Task: estimate the ML-r²SCAN result for amorphous SiO2/HfO2 with an oxide layer of 50% Lu and 50% Sr (remark: a learned potential made the glass; this method failed a lab check; the HfO2 is largely crystalline).
Answer: V_th shift -0.751 V

Q: What does ML-r²SCAN give for a-SiO2/(Nd,Eu)O_x/a-HfO2 (Nd:Eu = 75:25 in the interlayer) (remark: a learned potential made the glass; this method failed a lab check; the HfO2 is largely crystalline)?
A: The V_th shift is -0.544 V.

Task: estimate the ML-r²SCAN result for a-SiO2/(Tc,Zr)O_x/a-HfO2 (Tc:Zr = 50:50 in the interlayer) (remark: a learned potential made the glass; this method failed a lab check; the HfO2 is largely crystalline).
Answer: V_th shift -0.204 V

Q: What does ML-r²SCAN give for a-SiO2/(Zr,W)O_x/a-HfO2 (Zr:W = 75:25 in the interlayer) (remark: a learned potential made the glass; this method failed a lab check; the HfO2 is largely crystalline)?
A: The V_th shift is -0.124 V.

Q: What does ML-r²SCAN give for a-SiO2/(W,Yb)O_x/a-HfO2 (W:Yb = 75:25 in the interlayer) (remark: a learned potential made the glass; this method failed a lab check; the HfO2 is largely crystalline)?
A: The V_th shift is -0.144 V.

Task: estimate the ML-r²SCAN result for a-SiO2/(Ce,Be)O_x/a-HfO2 (Ce:Be = 75:25 in the interlayer) (remark: a learned potential made the glass; this method failed a lab check; the HfO2 is largely crystalline).
Answer: V_th shift -0.424 V

Q: What does ML-r²SCAN give for a-SiO2/(Ba,Tl)O_x/a-HfO2 (Ba:Tl = 50:50 in the interlayer) (remark: a learned potential made the glass; this method failed a lab check; the HfO2 is largely crystalline)?
A: The V_th shift is -1.284 V.

Task: estimate the ML-r²SCAN result for a-SiO2/(Dy,U)O_x/a-HfO2 (Dy:U = 50:50 in the interlayer) (remark: a learned potential made the glass; this method failed a lab check; the HfO2 is largely crystalline).
Answer: V_th shift -0.189 V

Task: estimate the ML-r²SCAN result for amorphous SiO2/HfO2 with an oxide layer of 75% Tc and 25% Gd (remark: a learned potential made the glass; this method failed a lab check; the HfO2 is largely crystalline).
Answer: V_th shift -0.258 V

Task: estimate the ML-r²SCAN result for amorphous SiO2/HfO2 with a dipole layer of Nd oxide (remark: a learned potential made the glass; this method failed a lab check; the HfO2 is largely crystalline).
Answer: V_th shift -0.574 V

Task: estimate the ML-r²SCAN result for a-SiO2/(U,Pr)O_x/a-HfO2 (U:Pr = 75:25 in the interlayer) (remark: a learned potential made the glass; this method failed a lab check; the HfO2 is largely crystalline).
Answer: V_th shift -0.248 V

Task: estimate the ML-r²SCAN result for a-SiO2/(P,Pb)O_x/a-HfO2 (P:Pb = 75:25 in the interlayer) (remark: a learned potential made the glass; this method failed a lab check; the HfO2 is largely crystalline).
Answer: V_th shift -0.700 V

Q: What does ML-r²SCAN give for a-SiO2/(Ga,Tb)O_x/a-HfO2 (Ga:Tb = 75:25 in the interlayer) (remark: a learned potential made the glass; this method failed a lab check; the HfO2 is largely crystalline)?
A: The V_th shift is -0.048 V.

Task: estimate the ML-r²SCAN result for a-SiO2/(Y,Sc)O_x/a-HfO2 (Y:Sc = 75:25 in the interlayer) (remark: a learned potential made the glass; this method failed a lab check; the HfO2 is largely crystalline).
Answer: V_th shift -0.332 V

Task: estimate the ML-r²SCAN result for a-SiO2/(Tl,Nb)O_x/a-HfO2 (Tl:Nb = 75:25 in the interlayer) (remark: a learned potential made the glass; this method failed a lab check; the HfO2 is largely crystalline).
Answer: V_th shift -0.978 V

Task: estimate the ML-r²SCAN result for a-SiO2/(Ga,P)O_x/a-HfO2 (Ga:P = 50:50 in the interlayer) (remark: a learned potential made the glass; this method failed a lab check; the HfO2 is largely crystalline).
Answer: V_th shift -0.155 V